These calculated values have been blurred a little, so none is exact.

Next is diffusion of the As_P-V_P complex in cubic GaP (F-43m, zinc-blende, q = -1), where approximate r2SCAN puts the migration barrier in all three dimensions at 2.6 eV.
Approximate r2SCAN migration barrier in all three dimensions for interstitial Au (Au_i) diffusion in cubic Y2O3 (Ia-3, bixbyite, q = -1): 1.55 eV.
According to approximate r2SCAN, the (0 0 1) in-plane migration barrier for diffusion of the Au_Ti-V_Ti complex in hexagonal Ti (P6_3/mmc, hcp) equals about 0.86 eV.
Estimated migration barrier in all three dimensions for diffusion of the Cd_Mg-V_Mg complex in cubic MgO (Fm-3m, rock-salt, q = -2) (approximate r2SCAN): about 2.3 eV.
We consider interstitial Cu (Cu_i) diffusion in monoclinic ZrO2 (P2_1/c, monoclinic, q = +1), for which the approximate HSE06 (1 0 0) in-plane migration barrier is 1.67 eV.
At the approximate r2SCAN level, the Em along [0 0 1] for Si migration by the interstitial mechanism in Ga2O3 (C2/m, β-phase, charge +4) (remark: In r2SCAN a form with the displaced host atom further from the guest, or the host further rearranged, lies up to 0.2 eV below the lowest compact form) is 1.49 eV.
The table lists the approximate r2SCAN migration barrier in all three dimensions for interstitial Ca (Ca_i) diffusion in cubic ZnS (F-43m, zinc-blende, q = +2) as 0.6 eV.
Going by approximate HSE06, the Em along [0 0 1] for interstitial Zn (Zn_i) diffusion in orthorhombic Si2N2O (Cmc2_1, orthorhombic, q = +2) should be about 0.75 eV.
If approximate r2SCAN is used for interstitial P (P_i) diffusion in cubic In2O3 (Ia-3, bixbyite, q = +5) (remark: r2SCAN's barrier changed by -0.57 eV from the smaller supercell to the larger, so it may not be converged in the cell's size), the resulting migration barrier in all three dimensions is about 2.40 eV.
In the approximate HSE06 description of interstitial Mo (Mo_i) diffusion in tetragonal TiO2 (I4_1/amd, anatase, q = +6), the migration barrier in all three dimensions is 2.4 eV.
In the case of interstitial Ta (Ta_i) diffusion in hexagonal GaN (P6_3mc, wurtzite, q = +2, unpaired electrons: 1), the (0 0 1) in-plane migration barrier from approximate r2SCAN is about 1.0 eV.
